Estimated by a model fitted to DFT

Q: What does surrogate HSE give for the fluorine–nitrogen complex (F_{i}–N_{O}) in corundum (aluminum(III) oxide)?
A: The binding energy (positive if they attract) (N_O(+3) + F_i(0) → N_O–F_i(+3)) is 2.4 eV.

Task: estimate the ML-predicted HSE result for N on Ga's site next to Sc on Ga's site in wurtzite GaN (P63mc).
Answer: binding energy (positive if they attract) (Fermi level at the valence band's top) 0.46 eV

Q: What does surrogate HSE give for the copper–vacancy complex (Cu_{i}–V_{O}) in monoclinic hafnium(IV) oxide?
A: The binding energy (positive if they attract) (v_O(0) + Cu_i(+1) → v_O–Cu_i(+1)) is 1.59 eV.

Q: What does ML-HSE give for Fe on Si's site next to interstitial Mn in diamond cubic Si (Fd-3m) (remark: shallow levels aren't counted)?
A: The transition level above valence band (+2/+1) is 0.34 eV.

Task: estimate the ML-predicted HSE result for the lithium–chlorine complex (Li_{i}–Cl_{i}) in germanium-I (remark: shallow levels aren't counted).
Answer: transition level above valence band (+1/0) 0.59 eV

Task: estimate the estimated r²SCAN result for vacancy-mediated oxygen diffusion on the nickel sublattice in cubic nickel disilicide (Fm-3m) (fluorite-type).
Answer: migration barrier 2.65 eV

Q: What does ML-estimated HSE give for Ta on Be's site next to interstitial Co in wurtzite BeO (P63mc) (remark: shallow levels aren't counted)?
A: The transition level above valence band (+1/0) is 6.3 eV.

Q: What does estimated HSE give for Zn on Ge's site next to interstitial Cr in rutile GeO2 (P42/mnm)?
A: The binding energy (positive if they attract) (Fermi level at the valence band's top) is 1.44 eV.

Task: estimate the ML-HSE result for the chlorine–aluminum complex (Cl_{P}–Al_{Ga}) in zinc-blende gallium monophosphide (remark: shallow levels aren't counted).
Answer: transition level above valence band (+1/0) 1.49 eV

Q: What does surrogate HSE give for the zirconium–strontium complex (Zr_{Si}–Sr_{Si}) in alpha-quartz silicon(IV) oxide (P3_221) (remark: shallow levels aren't counted)?
A: The transition level above valence band (0/-1) is 2.94 eV.

Task: estimate the surrogate HSE result for Ca on Si's site next to interstitial Cr in 4H-SiC (P63mc) (remark: shallow levels aren't counted).
Answer: transition level above valence band (+1/0) 0.7 eV

Q: What does surrogate HSE give for Al on Zr's site next to Zn on Si's site in ZrSiO4 (I41/amd) (remark: shallow levels aren't counted)?
A: The transition level above valence band (-1/-2) is 1.84 eV.

Q: What does ML-estimated HSE give for the oxygen–iron complex (O_{i}–Fe_{Hf}) in monoclinic ordered Hf0.5Zr0.5O2 (Pc) (an ordered alloy)?
A: The binding energy (positive if they attract) (Fe_Hf(0) + O_i(0) → Fe_Hf–O_i(0)) is 0.56 eV.

Task: estimate the ML-r²SCAN result for interstitial rhenium (Re_{i}) diffusion in cubic boron nitride (F-43m) (zinc-blende, 1+ charge state).
Answer: migration barrier 2.12 eV

Task: estimate the estimated HSE result for Sb on Zn's site next to interstitial Li in wurtzite ZnO (P63mc).
Answer: binding energy (positive if they attract) (Sb_Zn(+1) + Li_i(+1) → Sb_Zn–Li_i(+2)) -0.47 eV

Q: What does ML-predicted HSE give for interstitial palladium (Pd_{i}) diffusion in cubic scandium sesquioxide (Ia-3) (bixbyite, 1+ charge state)?
A: The migration barrier is 1.06 eV.